Estimates from a network trained on simulations for real and hypothetical materials (not first-principles results)

Calculations on HfRh on top of a-ZrO2 with ML-r²SCAN (remark: a learned potential made the glass; this method failed a lab check) yield an eWF of 3.81 eV.

Calculations on an Al-for-Sn substitution (Al_Sn) in Ag2Be2SnS5 (P2_1, monoclinic) (growth conditions giving the lowest defect formation energy) with ML-r2SCAN+rVV10 with HSE06 band edges (remark: further charges may be stable) yield a ΔH_f (E_F = E_VBM + E_g/2) of -0.01 eV.

With ML-r²SCAN, we obtain for glassy Ta0.64Ge0.21Zr0.15Ox (remark: a learned potential made the glass) a static dielectric constant of 15.8.

Calculations on In0.6875Ga0.3125As/In0.0625Al0.25Ga0.6875Sb on In0.125Al0.875Sb(001) with ML-HSE06 + SOC (remark: this method failed a lab check) yield a conduction band offset (In0.0625Al0.25Ga0.6875Sb relative to In0.6875Ga0.3125As) of 1.03 eV.

With ML-r2SCAN+rVV10 with HSE06 band edges, we obtain for Cu in an interstitial position (Cu_i) in Sr2La5YAg2Se12 (P2_1/c, monoclinic) (growth conditions giving the lowest defect formation energy) (remark: further charges may be stable) a ΔH_f (E_F = E_VBM + E_g/2) of 0.75 eV.

With ML-r2SCAN+rVV10 with HSE06 band edges, we obtain for monoclinic AlGa3N4(010) [wurtzite (11-20)] grown on cubic PbS(100) a valence band offset (AlGa3N4 relative to PbS) of -1.45 eV.

With ML-r²SCAN, we obtain for melt-quenched amorphous Fe–Zr–B (71 at.% Fe, 6 at.% Zr and 23 at.% B) (remark: a learned potential made the glass) a per-atom formation energy of -0.01 eV atom⁻¹.

With ML-r2SCAN+rVV10, we obtain for Ca6Mn3Sb3Se7 (I4/mmm) an E_f of -1.56 eV atom⁻¹.

Calculations on KGd2H2S2 (Imm2, orthorhombic) with ML-r2SCAN+rVV10 yield a bulk elastic modulus of 53 GPa.

With ML-r2SCAN+rVV10 with HSE06 band edges, we obtain for an Er vacancy (V_Er) in erbium(III) sulfide (Pnma, orthorhombic) (remark: further charges may be stable; 4f levels left out) an E(0/−1) - E_VBM of 0.40 eV.

With ML-r2SCAN+rVV10, we obtain for amorphous Al61C21La18 oxynitride with 28% N (remark: a learned potential made the glass) a volumetric mass density of 4.00 g/cm3.

Calculations on Rb3In(PO4)2 (C2/c, monoclinic) with ML-r2SCAN+U yield a hole effective mass of 8.1 m_0.

Calculations on Ba3HfRuO7 (I4mm, tetragonal) with ML-HSE yield an estimated electronic band gap of 0.28 eV.

With ML-r²SCAN, we obtain for the (112) surface of LiAg2SbS4 (I-42m) an ionisation energy of 5.82 eV.

Calculations on NaCaCl3 (Cmcm, orthorhombic) with ML-r2SCAN+rVV10 yield an electron band mass of 0.79 m_0.

Calculations on ZrZn2 (Fd-3m) with ML-r²SCAN yield a G-modulus of 71 GPa.